triclinic C21H14BrPO (space group P-1, No. 2) by ML-HSE06 hybrid DFT -> predicted direct gap Eg^dir 3.82 eV
orthorhombic Lu6Ta3In8Pd16 (space group Ama2, No. 40) by ML-r2SCAN meta-GGA -> stiffness matrix element C44 48.5 GPa
orthorhombic ordered Hg0.5Cd0.5S (space group Pmn2_1, No. 31) by ML-r2SCAN meta-GGA -> average acoustic velocity 1.75 km/s
ScAl3 (110) grown on La2Si2O7 (011) by ML-r²SCAN+rVV10 -> interface dipole (ID) 2.92 eV
orthorhombic ordered BiSe0.5S1.5 (space group Cmc2_1, No. 36), 300 K by ML-r2SCAN meta-GGA -> upper cut-off frequency enclosing 90% of the integrated spectral thermal conductivity κ(ω) 95 1/cm
triclinic KLi4NbO5 (space group P-1, No. 2), tungsten substitutional on niobium by ML-r²SCAN with HSE06 band edges (remark: further charges may be stable) -> donor level (0/+) below Ec 1.71 eV
hexagonal Th6Cr12In3Sb3Se2S28 (space group P-62m, No. 189) by ML-r2SCAN meta-GGA -> universal anisotropy 0.39
Sr2SnTe3 (space group Pnma) by ML-r²SCAN+rVV10 shifted to the HSE06 gap -> predicted E_onset − Eg 0.115 eV
orthorhombic ordered Mg0.5Zn0.5S (space group Pna2_1, No. 33) by ML-r2SCAN meta-GGA -> Debye temperature (ΘD) 353 K
tetragonal Ca2Pd4AlSb3 (space group P-4m2, No. 115) by ML-r2SCAN meta-GGA -> imaginary part of the dielectric constant due to interband transitions at 1 eV 21.1
monoclinic Cu2SiSe3 (space group Cc, No. 9) by ML-HSE06+D3 -> predicted direct gap Eg^dir 1.52 eV
hexagonal CaY6InSi2S14 (space group P6_3, No. 173), nitrogen substitutional on sulfur, at the allowed chemical potentials that minimize its formation energy by ML-r²SCAN with HSE06 band edges (remark: further charges may be stable) -> defect formation energy of the -1 charge state for EF at the valence band edge 2.49 eV